| formula | symmetry | case | theory | phonon thermal conductivity of the isotopically pure crystal [W/(m·K)] |
|---|---|---|---|---|
| AlGeAsO | P3m1, #156 | at 300 K | ML-r2SCAN+rVV10 | 25 |